Task: estimate the ML-r2SCAN with HSE06 band edges result for TiTe on c-BN(001) (remark: this method failed a lab check).
Answer: φBn 2.87 eV

Q: What does ML-r2SCAN with HSE06 band edges give for an YCo5/AlN (0001) stack (remark: this method failed a lab check)?
A: The φBn is 2.93 eV.

Q: What does ML-r2SCAN with HSE06 band edges give for ScPt3 on SiGe(110) (remark: this method failed a lab check)?
A: The φBn is 0.74 eV.

Task: estimate the ML-r2SCAN with HSE06 band edges result for an AuCu/O-terminated diamond (110) stack (remark: this method failed a lab check).
Answer: φBn 3.11 eV

Q: What does ML-r2SCAN with HSE06 band edges give for an ErGa2/InGaP2 (001) stack (remark: this method failed a lab check; 4f levels left out)?
A: The φBn is 0.64 eV.

Task: estimate the ML-r2SCAN with HSE06 band edges result for a ZrGe/Ge (110) stack (remark: this method failed a lab check).
Answer: φBn 0.53 eV

Task: estimate the ML-r2SCAN with HSE06 band edges result for a LaPd5/Si (110) stack, with Sb segregated at the interface (remark: this method failed a lab check).
Answer: φBn 0.51 eV

Q: What does ML-r2SCAN with HSE06 band edges give for a LuSi/BeTe (001) stack (remark: this method failed a lab check)?
A: The φBn is 1.41 eV.

Q: What does ML-r2SCAN with HSE06 band edges give for Zr5Si3 on 3C-SiC(001) (remark: this method failed a lab check)?
A: The φBn is 0.42 eV.

Task: estimate the ML-r2SCAN with HSE06 band edges result for a HfW2/GaN (0001) stack (remark: this method failed a lab check).
Answer: φBn 0.74 eV

Q: What does ML-r2SCAN with HSE06 band edges give for a ScGe/ZnO (0001) stack (remark: this method failed a lab check)?
A: The φBn is -0.54 eV.

Task: estimate the ML-r2SCAN with HSE06 band edges result for VPt on AlSb(110) (remark: this method failed a lab check).
Answer: φBn 1.00 eV

Task: estimate the ML-r2SCAN with HSE06 band edges result for a Gd3Si5/In2AsP (001) stack (remark: this method failed a lab check; 4f levels left out).
Answer: φBn -0.25 eV

Q: What does ML-r2SCAN with HSE06 band edges give for an YIr2/3C-SiC (001) stack (remark: this method failed a lab check)?
A: The φBn is 0.65 eV.

Task: estimate the ML-r2SCAN with HSE06 band edges result for TiAl3 on N-terminated diamond(001) (remark: this method failed a lab check).
Answer: φBn 3.18 eV

Task: estimate the ML-r2SCAN with HSE06 band edges result for an YGe/CdTe (110) stack (remark: this method failed a lab check).
Answer: φBn -0.04 eV